Calculated results with some random noise added

## 4H-SiC, N interstitial migration, singly negative
approximate DFT-r2SCAN results
migration barrier in the (0 0 1) plane: 2.98 eV

## sapphire (Al2O3), Ga–vacancy defect pair (GaAl–VAl)
approximate DFT-HSE06 results
remark: Ga_Al–v_Al(+1) can rearrange into a lower defect; Ga_Al–v_Al can rearrange into a lower defect
(+/0) defect level below the bottom of the conduction band: 7.24 eV

## HfZrO4 [Pc, #7], La–Ti defect pair (LaHf–TiHf), ordered alloy structure
approximate DFT-HSE06 results
complex binding energy (> 0 is attractive) for (La_Hf-Ti_Hf)[-] from La_Hf[-] + Ti_Hf[0]: -0.22 eV

## zinc-blende InP [F-43m, #216], N–O defect pair (NP–OP)
approximate DFT-HSE06 results
complex binding energy (> 0 is attractive) for (N_P-O_P)[+] from N_P[0] + O_P[+]: 0.23 eV

## monoclinic HfO2 [P21/c], Ba on Hf's site next to Zr on Hf's site
approximate DFT-HSE06 results
remark: the host may rearrange around Ba_Hf–Zr_Hf(+1); a lower state of Ba_Hf–Zr_Hf(+1) may be missing; the host may rearrange around Ba_Hf(+1); a lower state of Ba_Hf(+1) may be missing
complex binding energy (> 0 is attractive) for (Ba_Hf-Zr_Hf)[+] from Ba_Hf[+] + Zr_Hf[0]: 0.04 eV

## alpha-quartz SiO2 [P3221], Al on Si's site next to Ga on Si's site
approximate DFT-HSE06 results
(-/2-) defect level below the bottom of the conduction band: 4.07 eV

## wurtzite GaN [P63mc, #186], P–vacancy defect pair (PN–VN)
approximate DFT-HSE06 results
complex binding energy (> 0 is attractive) for (P_N-v_N)[-] from P_N[0] + v_N[-]: 0.92 eV

## β-Ga2O3 [C2/m], C on O's site next to C on O's site
approximate DFT-HSE06 results
complex binding energy (> 0 is attractive) for EF = Ev + Eg/2: 1.99 eV

## hexagonal La2O3, F at the O position (FO)
approximate DFT-HSE06 results
(+/-) defect level above the top of the valence band: 5.14 eV

## monoclinic ZrO2 [P21/c, #14], C–Mg defect pair (CO–MgZr)
approximate DFT-HSE06 results
complex binding energy (> 0 is attractive) for EF = Ev + Eg/2: 3.26 eV

## β-Si3N4 [P63/m, #176], Mg–O defect pair (Mg_Si–O_i)
approximate DFT-HSE06 results
remark: the host may rearrange around Mg_Si–O_i(-4); Mg_Si–O_i(-4) may not be converged; Mg_Si–O_i can rearrange into a lower defect; the host may rearrange around O_i(-2)
complex binding energy (> 0 is attractive) for (Mg_Si-O_i)[4-] from Mg_Si[2-] + O_i[2-]: -1.01 eV

## diamond cubic Si, Sb–Sb defect pair (SbSi–SbSi)
approximate DFT-HSE06 results
(2+/+) defect level above the top of the valence band: 0.69 eV

## GeO2 [P42/mnm], S migration by the vacancy mechanism, rutile, on O's site, paired with a vacancy of O, charge 0
approximate DFT-r2SCAN results
barrier to long-range migration in three dimensions: 3.64 eV

## zinc-blende GaAs, In–H defect pair (In_Ga–H_i)
approximate DFT-HSE06 results
complex binding energy (> 0 is attractive) for (In_Ga-H_i)[-] from In_Ga[0] + H_i[-]: 0 eV

## alpha-SnO [P4/nmm], In on Sn's site next to K on Sn's site
approximate DFT-HSE06 results
complex binding energy (> 0 is attractive) for (In_Sn-K_Sn)[2-] from In_Sn[-] + K_Sn[-]: 0.06 eV

## wurtzite AlN [P63mc, #186], Mg–Zr defect pair (MgAl–ZrAl)
approximate DFT-HSE06 results
complex binding energy (> 0 is attractive) for neutral pair from neutral constituents: 4.46 eV